Values estimated by a neural network for known or invented materials (not first-principles results).

Q: What does ML-DFT (r2SCAN) give for the (10-10) surface of La3HgAlS7 (P63)?
A: The occupied surface-state energy referenced to the valence band top is 0.23 eV.

Q: What does ML-DFT (r2SCAN) give for the (010) surface of HgTiO3 (Cm)?
A: The occupied surface-state energy referenced to the valence band top is 0.19 eV.